Fm-3m TaN(100) on P21/c ZrO2(110) | ML-r²SCAN+rVV10 with HSE06 band edges (remark: this method failed a lab check) | electron barrier height: 0.9 eV
TiIn$_2$O$_5$ (space group Cmcm, orthorhombic), titanium vacancy defect ($\mathrm{Vac_{Ti}}$) | ML-r²SCAN with HSE06 band edges (remark: further charges may be stable) | trap level E$_t$ − E$_v$ (+1/0): 1.4 eV
SnW7Si16O48 (space group C2) | ML-r²SCAN+U | effective mass of a hole (m*$_h$): 16 m0
Pd5SnB2 (space group Immm) | ML-DFT (r2SCAN) | ΔE$_f$: -0.2 eV per atom
HgMoTa$_2$ (space group Fm$\bar{3}$m, cubic) | ML-DFT (r2SCAN) | G: 59 GPa
In$_{0.3125}$Ga$_{0.6875}$As$_{0.6875}$P$_{0.3125}$/In$_{0.5625}$Al$_{0.4375}$P heterojunction on a (001) GaP substrate | ML-HSE06 with spin–orbit coupling (remark: this method failed a lab check) | VBO (In$_{0.3125}$Ga$_{0.6875}$As$_{0.6875}$P$_{0.3125}$ relative to In$_{0.5625}$Al$_{0.4375}$P): 0.7 eV
non-crystalline Ge$_{21}$Sb$_{11}$Se$_{29}$Si$_{39}$ | ML-r²SCAN+D3 (remark: a learned potential made the glass) | formation energy: -0.1 eV per atom
SrHf$_6$GePd$_3$O$_{21}$ (space group R$\bar{3}$m, rhombohedral) | ML-DFT (r2SCAN) | high-frequency dielectric constant ε$_∞$: 5.8
Ag2MnGe (space group Fm-3m), (100) surface | ML-DFT (r2SCAN) | surface energy: 0.8 J m⁻²
1L GeS in contact with Pt(111) | ML-r²SCAN+rVV10 | rigid work of separation: 2.3 J m⁻²
ZnFr$_4$P$_2$ (space group R$\bar{3}$m, rhombohedral), (20$\bar{2}$5) surface | ML-r²SCAN+rVV10 | surface energy: 0.2 J m⁻²
Pnna BiNbO4(010) on Cm AlGa3N4(010) [wurtzite (11-20)] | ML-r²SCAN+rVV10 (remark: this method failed a lab check) | interface separation energy: 1.3 J m⁻²
Zn$_{0.6875}$Mg$_{0.3125}$S$_{0.625}$Te$_{0.375}$/In$_{0.375}$Al$_{0.625}$As$_{0.375}$P$_{0.625}$ heterojunction on a (001) GaAs substrate | ML-HSE06 with spin–orbit coupling (remark: this method failed a lab check) | VBO (Zn$_{0.6875}$Mg$_{0.3125}$S$_{0.625}$Te$_{0.375}$ relative to In$_{0.375}$Al$_{0.625}$As$_{0.375}$P$_{0.625}$): 0.0 eV
Ru$_2$Pd$_{14}$Co$_2$La$_3$Sr$_3$ (space group R$\bar{3}$m, rhombohedral) | ML-DFT (r2SCAN) | ΔE$_f$: -0.5 eV per atom
NbTiTbB$_6$ (space group P$\bar{6}$m2, hexagonal) | ML-DFT (r2SCAN) | electrical resistivity at 300 K: 10 μΩ·cm
Zr8V12In3Ga (space group R3m) | ML-DFT (r2SCAN) | ΔE$_f$: -0.1 eV per atom